Machine-learning estimates, not calculations

Q: What does surrogate HSE06 give for an extra, interstitial carbon atom beside molybdenum substituting for calcium in fluorite CaF2 (remark: shallow levels aren't counted)?
A: The transition level for +2/+1 relative to the VBM is 4.18 eV.

Task: estimate the ML-estimated HSE06 result for As on O's site next to interstitial H in theta-Al2O3 (remark: shallow levels aren't counted).
Answer: thermodynamic +4/+2 level above the valence band 0.56 eV

Task: estimate the estimated HSE06 result for the B vacancy paired with a K_i interstitial in hexagonal BN (remark: shallow levels aren't counted).
Answer: transition level above valence band (0/-1) 1.89 eV

Task: estimate the estimated HSE06 result for a defect pair of a substitutional gallium impurity at the zirconium site and vanadium at an interstitial site in monoclinic ZrO2 (remark: shallow levels aren't counted).
Answer: transition level above valence band (0/-1) 4.33 eV

Task: estimate the ML-predicted HSE06 result for a gold atom occupying a carbon site beside arsenic in place of one carbon atom in cubic diamond (C) (remark: shallow levels aren't counted).
Answer: 0/-1 level relative to the VBM 3.06 eV

Task: estimate the surrogate HSE06 result for the Be_Al-Na_Al pair in wurtzite AlN (remark: shallow levels aren't counted).
Answer: thermodynamic charge transition level (+1/0) from the valence band 0.48 eV

Task: estimate the surrogate HSE06 result for a Na_i interstitial beside O at a C site in 4H-SiC (P63mc) (remark: shallow levels aren't counted).
Answer: +2/+1 level relative to the VBM 1.36 eV

Task: estimate the estimated HSE06 result for a nearest-neighbor pair of a V_Si vacancy and Mg substituting for Si in alpha-quartz SiO2 (P3221) (remark: shallow levels aren't counted).
Answer: thermodynamic charge transition level (-4/-5) from the valence band 6.52 eV

Task: estimate the estimated HSE06 result for As on Si's site next to Cu on Si's site in HfSiO4 (I41/amd) (remark: shallow levels aren't counted).
Answer: thermodynamic +1/0 level above the valence band 1.25 eV

Task: estimate the surrogate HSE06 result for the nearest-neighbour configuration of one S atom in place of a host O atom and the C-on-Hf substitution in monoclinic HfO2 (P21/c) (remark: shallow levels aren't counted).
Answer: thermodynamic charge transition level (-2/-4) from the valence band 5.06 eV

Q: What does ML-HSE06 give for a K interstitial beside an As_Si substitution in silicon (remark: shallow levels aren't counted)?
A: The transition level for +2/0 relative to the VBM is 0.92 eV.

Task: estimate the ML-HSE06 result for a complex of Ga substituting for O and a Be vacancy in α-BeO (remark: shallow levels aren't counted).
Answer: transition level above valence band (-1/-2) 5.65 eV

Q: What does ML-HSE06 give for a Ni_Si substitution beside barium at a zirconium site in ZrSiO4 (I41/amd) (remark: shallow levels aren't counted)?
A: The energy of the -2/-3 transition above the valence band top is 2.89 eV.

Task: estimate the ML-HSE06 result for the K_Ce-H_i pair in fluorite CeO2 (remark: shallow levels aren't counted).
Answer: ε(+1/0) referenced to the valence band edge 0.59 eV

Task: estimate the ML-HSE06 result for Zn on the Al site next to the Al vacancy in rhombohedral LaAlO3 (R-3c) (remark: shallow levels aren't counted).
Answer: ε(-1/-2) referenced to the valence band edge 1.27 eV

Q: What does surrogate HSE06 give for a single Be interstitial paired with the Ge vacancy at nearest-neighbour distance in zinc-blende SiGe (an ordered alloy) (remark: shallow levels aren't counted)?
A: The location of ε(-1/-2) above the valence band edge is 0.91 eV.

Task: estimate the surrogate HSE06 result for a complex of the Be_In substitutional defect and the Be-on-In substitution at nearest-neighbour separation in InGaZnO4 (P2/m) (an ordered alloy) (remark: shallow levels aren't counted).
Answer: (-1/-2) level measured from the valence band maximum 1.36 eV

Q: What does surrogate HSE06 give for fluorine in place of one sulfur atom paired with indium replacing a molybdenum atom in bulk 2H-MoS2 (remark: shallow levels aren't counted)?
A: The transition level for -1/-2 relative to the VBM is 1.32 eV.

Q: What does ML-HSE06 give for the Li_i-O_i complex in monoclinic Ga2O3 (remark: shallow levels aren't counted)?
A: The (+2/+1) level measured from the valence band maximum is 0.97 eV.

Q: What does ML-predicted HSE06 give for one Li atom in place of a host Hf atom and one Mg atom in place of a host Zr atom on neighbouring sites in HfZrO4 (Pc) (an ordered alloy) (remark: shallow levels aren't counted)?
A: The (-3/-5) level measured from the valence band maximum is 2.13 eV.

Q: What does ML-predicted HSE06 give for the nearest-neighbour pair of an interstitial Na atom and As at a site normally held by O in bixbyite Y2O3 (remark: shallow levels aren't counted)?
A: The thermodynamic +2/+1 level above the valence band is 2.13 eV.

Q: What does ML-predicted HSE06 give for the first-neighbour pair formed by the S_As substitutional defect and an interstitial Li atom in zinc-blende AlAs (F-43m) (remark: shallow levels aren't counted)?
A: The energy of the +2/0 transition above the valence band top is 1.81 eV.

Task: estimate the surrogate HSE06 result for the nearest-neighbour configuration of the Mn-on-Ti substitution and an extra F atom between lattice sites in rutile (TiO2) (remark: shallow levels aren't counted).
Answer: 0/-1 level, VBM-referenced 0.92 eV

Q: What does estimated HSE06 give for K at a site normally held by Sc directly beside Al on the Sc sublattice in bixbyite Sc2O3 (remark: shallow levels aren't counted)?
A: The energy of the 0/-2 transition above the valence band top is 1.71 eV.

Q: What does surrogate HSE06 give for Ga occupying one O site directly beside the W_In substitutional defect in bixbyite In2O3 (remark: shallow levels aren't counted)?
A: The +8/+6 level, VBM-referenced is 0.71 eV.

Q: What does ML-predicted HSE06 give for the B_Zn-In_Zn pair in zinc-blende ZnSe (remark: shallow levels aren't counted)?
A: The (+2/0) level measured from the valence band maximum is 2.04 eV.

Task: estimate the ML-estimated HSE06 result for substitutional Cl on the O site next to the La_Cu substitutional defect in Cu2O (Pn-3m) (remark: shallow levels aren't counted).
Answer: ε(+2/+1) above the valence band maximum 0.04 eV

Q: What does ML-predicted HSE06 give for the Ca-on-Ga substitution with a single N interstitial as its nearest neighbour in wurtzite GaN (remark: shallow levels aren't counted)?
A: The +2/+1 level relative to the VBM is 0.87 eV.

Q: What does ML-HSE06 give for a vacancy left by a missing P atom and the Li interstitial on neighbouring sites in ZB InP (remark: shallow levels aren't counted)?
A: The +2/0 ionization level above the VBM is 0.79 eV.

Q: What does ML-estimated HSE06 give for Na replacing a Sn atom paired with an extra, interstitial H atom in rutile SnO2 (remark: shallow levels aren't counted)?
A: The thermodynamic charge transition level (+1/0) from the valence band is 0.4 eV.

Q: What does surrogate HSE06 give for a complex of N replacing an As atom and substitutional Re on the Ga sublattice in zinc-blende GaAs (F-43m) (remark: shallow levels aren't counted)?
A: The E(+2/+1) − E_VBM is 0.07 eV.

Task: estimate the surrogate HSE06 result for the Ba_Ge-Mg_Ge pair in rutile GeO2 (remark: shallow levels aren't counted).
Answer: position of the -1/-2 level above the VBM 1.66 eV